ML-r²SCAN with HSE06 band edges gives YNi$_{3}$ in contact with In$_{2}$AsP(001) (remark: this method failed a lab check) an n-type barrier height of -0.32 eV. ML-r²SCAN+rVV10 gives amorphous Ge$_{8}$S$_{62}$Se$_{30}$ (remark: a learned potential made the glass) a formation energy of 0.03 eV atom⁻¹. ML-r²SCAN+rVV10 gives amorphous 62.5ZrO$_{2}$–33.3TiO$_{2}$–4.2La$_{2}$O$_{3}$ (mol%) (remark: a learned potential made the glass) a ρ of 5.13 g/cc. ML-r²SCAN+rVV10 predicts that amorphous Nb42La34Al24 oxide (remark: a learned potential made the glass) has a ρ of 5.05 g/cc. ML-HSE06+SOC gives the SiGe (18.75% Ge)/In$_{0.25}$Al$_{0.25}$Ga$_{0.5}$As$_{0.3125}$P$_{0.6875}$ interface on GaAs(001) (remark: this method failed a lab check) a CBO (In$_{0.25}$Al$_{0.25}$Ga$_{0.5}$As$_{0.3125}$P$_{0.6875}$ relative to Si$_{0.8125}$Ge$_{0.1875}$) of 0.69 eV. ML-DFT-r2SCAN gives amorphous Co$_{27}$B$_{62}$Fe$_{11}$ (remark: a learned potential made the glass) a ρ of 6.55 g/cc. ML-DFT-r2SCAN predicts that CsY$_{4}$TeSe (space group R3) has a shear modulus of 16.7 GPa. ML-r²SCAN+rVV10 predicts that the hexagonal ZrB$_{2}$(0001)/monoclinic Ga$_{2}$O$_{3}$(100) interface (remark: this method failed a lab check) has a work of separation of 2.74 J m-2. ML-DFT-r2SCAN predicts that Hf4ZrTi3 (space group Pmm2) has a bulk elastic modulus of 104 GPa. ML-r²SCAN+U predicts that the strontium calcium cobalt chloride SrCaCo$_{2}$Cl$_{8}$ (space group P-1) (remark: without LO-TO splitting) has a highest-frequency Γ mode without LO–TO splitting of 305 cm^-1. ML-r²SCAN+rVV10 predicts that amorphous Ge$_{39}$Se$_{30}$Ta$_{31}$ (remark: a learned potential made the glass) has a formation energy of -0.29 eV atom⁻¹. ML-DFT-PBEsol gives the (0001) facet of HfZrCSb (space group P-6m2) a specific surface energy of 1.28 J m-2. ML-r²SCAN with HSE06 band edges predicts that TiNi on β-Ga2O3(100) (remark: this method failed a lab check) has an n-type barrier height of 0.07 eV. ML-HSE06 on a learned potential's paths gives Zr vacancy hopping in copper zirconium oxide Cu$_{2}$Zr$_{2}$O$_{5}$ (space group P2$_{1}$/c) (ion charge: 1, path: the easiest) an E$_{mig}$ of 2.01 eV. ML-r²SCAN+rVV10 predicts that the cubic ScPd$_{3}$(100)/tetragonal InGaAs$_{2}$(112) [zincblende (110)] interface, coincidence cell 4 (remark: this method failed a lab check) has a work of separation of 2.27 J m-2. ML-DFT-r2SCAN predicts that Cr$_{4}$Ge$_{2}$N$_{3}$ (space group R-3m) has a bulk elastic modulus of 150 GPa. ML-r²SCAN+rVV10 with HSE06 band edges gives P2/c Lu2WO6(001) on R-3m NaTmS2(0001) (remark: 4f levels left out) a VBO (Lu$_{2}$WO$_{6}$ relative to NaTmS$_{2}$) of -2.64 eV. ML-r²SCAN+rVV10 gives Cs2HgCl2F2 (space group I4/mmm) a hole eff. mass of 2.40 m_0. ML-DFT-HSE06 gives Hg$_{3}$SiS$_{5}$ (space group P-43m) an estimated energy gap of 1.58 eV. ML-r²SCAN+rVV10 gives amorphous 72.6ZrO$_{2}$–15.3La$_{2}$O$_{3}$–12.1Al$_{2}$O$_{3}$ (mol%) (remark: a learned potential made the glass) an E of 120 GPa. ML-r²SCAN+rVV10 gives La4Tl6Ge3Te4S14 (space group C2/m) a hole eff. mass of 1.09 m_0. ML-DFT-HSE06 gives KV$_{2}$Cu$_{3}$AsN$_{5}$O$_{5}$ (space group P2$_{1}$) an estimated energy gap of 2.15 eV. ML-DFT-r2SCAN gives amorphous Hf89Ti11 oxide (remark: a learned potential made the glass) a DC dielectric constant of 20.0. ML-r²SCAN, quasi-harmonic to first order gives BeAl6HgS11 (space group P312) a direction-averaged linear expansion coefficient α$_{L}$(300 K) computed with the r2SCAN functional of 7.3 10⁻⁶/K.